Machine-learning estimates, not calculations

- BN [No. 216], Y–vacancy pair moving on the B sublattice, zinc-blende, 3- charge state: ML-estimated HSE migration barrier 3.81 eV
- SiC [No. 216], interstitial Ru (Ru_i) diffusion, 3C, 1+ charge state: ML-estimated r²SCAN migration barrier 2.16 eV